Estimates, from a fitted model

# ML-estimated bulk modulus B [GPa]; ML-estimated room-temperature thermal conductivity [W/(m K)]; ML-estimated melting point [K]
NaReO3 | 170 28.6 1579
Cl3MnTm | 28 1.24 979
Ti3Si0.3Ge0.7C2 | 180 33.2 2467
cubic O7Yb2Zr2 (Fd-3m, no. 227) | 180 2.51 2537
C3Fe3I | 72 7.1 1236
Pb8S3 | 35 9.5 714
CsGe3 | 23 2.18 787
Ba2O3Sr | 79 1.90 2182